# Approximate values from a learned model for materials that may not exist

ML-r2SCAN run on Ti6NiGa2 (space group P-62m), (11-21) surface finished: work function φ = 4.03 eV
ML-r2SCAN run on LuLa7O12 (space group I212121) finished: static dielectric constant = 17.5